Estimated by a model fitted to DFT

Crystal; Theory; Remark; Result
Ru(0001) [P6₃/mmc] on top of LaGa₂(0001) [P6/mmm]; ML-estimated r2SCAN+rVV10; -; separation work 3.8 J/m^2
Pm-3m Ti3AlN(100) on F-43m GaAs(110); ML-estimated r2SCAN+rVV10; this method failed a lab check: work of separation; separation work 1.7 J/m^2
NbIr₃(110) [Pm3̄m] on top of CdO(100) [Fm3̄m]; ML-estimated r2SCAN+rVV10; this method failed a lab check: work of separation; separation work 2.3 J/m^2
BaPd(010) [Cmcm] on top of Ge(100) [Fd3̄m]; ML-estimated r2SCAN+rVV10; this method failed a lab check: work of separation; separation work 1.6 J/m^2
ZrW₂(111) [Fd3̄m] on top of TlBiTe₂(0001) [R3̄m]; ML-estimated r2SCAN+rVV10; this method failed a lab check: work of separation; separation work 2.1 J/m^2
MoP₂(010) [Cmc2₁] on top of KO(110) [Cmce]; ML-estimated r2SCAN+rVV10; this method failed a lab check: work of separation; separation work 0.9 J/m^2
Al₂O₃(100) [C2/m] on top of PtP₂(100) [Pa3̄]; ML-estimated r2SCAN+rVV10; -; separation work 0.4 J/m^2
Cd(0001) [P6₃/mmc] on top of CuI(110) [F4̄3m]; ML-estimated r2SCAN+rVV10; this method failed a lab check: work of separation; separation work 0.4 J/m^2
Rh(111) [Fm3̄m] on top of Co₂MnGe(110) [Fm3̄m]; ML-estimated r2SCAN+rVV10; -; separation work 4.7 J/m^2
MoC(112̄0) [P6̄m2] on top of K₃P(101̄0) [P6₃/mmc]; ML-estimated r2SCAN+rVV10; this method failed a lab check: work of separation; separation work 1.2 J/m^2
Ti₂Se(100) [Pnnm] on top of CaWO₄(112) [I4₁/a]; ML-estimated r2SCAN+rVV10; this method failed a lab check: work of separation; separation work 1.6 J/m^2
Zn₃P₂(001) [P4₂/nmc] on top of Cu₂CdGeSe₄(001) [I4̄2m]; ML-estimated r2SCAN+rVV10; -; separation work 0.6 J/m^2
P6/mmm FeSn(10-10) on Pnma Cr3C(001); ML-estimated r2SCAN+rVV10; -; separation work 3.8 J/m^2
HfSiS(001) [P4/nmm] on top of Ti₃AlN(110) [Pm3̄m]; ML-estimated r2SCAN+rVV10; -; separation work 2.3 J/m^2
Ga₂AsP(112) [P4̄m2] [zincblende (110)] on top of KH(110) [Fm3̄m]; ML-estimated r2SCAN+rVV10; -; separation work 1.3 J/m^2
P4/mmm MnPt(110) on P-3m1 CaMg2Bi2(0001); ML-estimated r2SCAN+rVV10; this method failed a lab check: work of separation; separation work 1.8 J/m^2
P42/mnm IrO2(101) on Pnma NiGe(001); ML-estimated r2SCAN+rVV10; -; separation work 2.1 J/m^2
Pd-terminated PdCoO₂(0001)/Cu(111) interface; ML-estimated r2SCAN+rVV10; this method has passed no lab check, and failed one on pairs that react; ideal work of separation (W_sep) 4.2 J/m^2
Sc₃InN(110) [Pm3̄m] on top of TiSi₂(111) [Fddd]; ML-estimated r2SCAN+rVV10; -; separation work 2.2 J/m^2
GeTe(110) [Fm3̄m] on top of LaOBr(001) [P4/nmm]; ML-estimated r2SCAN+rVV10; -; separation work 0.3 J/m^2
Tm₂O₃(110) [Ia3̄] on top of ZnS(110) [F4̄3m]; ML-estimated r2SCAN+rVV10; -; separation work 1.3 J/m^2
Mo₃Ga(110) [Pm3̄n] on top of Sr₃GeO(100) [Pnma]; ML-estimated r2SCAN+rVV10; this method failed a lab check: work of separation; separation work 2.3 J/m^2
Ag₂SO₄(001) [Fddd] on top of InN(101̄0) [P6₃mc]; ML-estimated r2SCAN+rVV10; -; separation work 1.3 J/m^2
Hf₂Ge(211) [I4/mcm] on top of Au(111) [Fm3̄m]; ML-estimated r2SCAN+rVV10; -; separation work 3.1 J/m^2
Ta₅N₆(0001) [P6₃/mcm] on top of Co₂FeAl(111) [Fm3̄m]; ML-estimated r2SCAN+rVV10; -; separation work 2.7 J/m^2
Ca(100) [Fm3̄m] on top of ZrTe(112̄0) [P6̄m2]; ML-estimated r2SCAN+rVV10; -; separation work 1.4 J/m^2
HfTe₅(021) [Cmcm] on top of WC(101̄1) [P6̄m2]; ML-estimated r2SCAN+rVV10; -; separation work 2.1 J/m^2
LuVO₄(100) [I4₁/amd] on top of CaAgP(101̄0) [P6̄2m]; ML-estimated r2SCAN+rVV10; -; separation work 0.9 J/m^2
Pm-3m ThRh3(110) on R-3m KTbS2(10-14); ML-estimated r2SCAN+rVV10; this method failed a lab check: work of separation; separation work 1.9 J/m^2
GaSb(110) [F4̄3m] on top of Sc₂S₃(001) [Fddd]; ML-estimated r2SCAN+rVV10; -; separation work 0.4 J/m^2
ThNiSn(110) [F4̄3m] on top of Ca₄P₂O(001) [I4/mmm]; ML-estimated r2SCAN+rVV10; -; separation work 1.4 J/m^2
Sb₂TeSe₂(0001) [R3m] on top of TiO₂(100) [P4₂/mnm]; ML-estimated r2SCAN+rVV10; -; separation work 0.2 J/m^2